crystal; symmetry; theory; hole mass [m_e]
rhombohedral ZnLi4AsN; R-3m; ML-r2SCAN+rVV10; 0.6
monoclinic B4Te3Ir2Se15; P2_1; ML-r2SCAN+rVV10; 1.5
monoclinic C7H11ClN2OS; C2; ML-r2SCAN+rVV10; 8
Ni7GeO16; P-3m1; ML-r2SCAN+U; 5
hexagonal InThCs2F8; P-62m; ML-r2SCAN meta-GGA; 15
CdZn4O5; Pmn21; ML-r2SCAN meta-GGA; 2.0
orthorhombic PCaSe2Br; Pnma; ML-r2SCAN+rVV10; 2.1
orthorhombic TiPb2S4; Pbam; ML-r2SCAN+rVV10; 0.5
monoclinic Y2Te2O7; C2/m; ML-r2SCAN+U; 2.2
monoclinic trinickel bis(arsenate); C2; ML-r2SCAN+U; 7
hexagonal Mo2PtSe6; P-6m2; ML-r2SCAN+rVV10; 1.1
Ba2GeF8; C2/m; ML-r2SCAN meta-GGA; 7
monoclinic C16H14OS; Pc; ML-r2SCAN+rVV10; 8
rhombohedral ZnHgRb2Cl6; R3; ML-r2SCAN+U+rVV10; 1.3
monoclinic CdBiRbBr6; Pm; ML-r2SCAN+rVV10; 4
triclinic Ir2Hg2TiMgF18; P-1; ML-r2SCAN meta-GGA; 18
TbSF; P4/nmm; ML-r2SCAN meta-GGA; 0.7
monoclinic Mo2Ba4NaN7; P2/c; ML-r2SCAN meta-GGA; 5
trigonal O5CuF8; P-3; ML-r2SCAN meta-GGA; 8
FrZnAlF6; Imma; ML-r2SCAN meta-GGA; 3
trigonal SrRaO2; P321; ML-r2SCAN+rVV10; 2.3
rhombohedral SnCuFe2Ti5O12; R3; ML-r2SCAN+U; 14
KY2H6RhO2; P-3m1; ML-r2SCAN meta-GGA; 1.4
rhombohedral AmNa2IO6; R-3; ML-r2SCAN meta-GGA; 4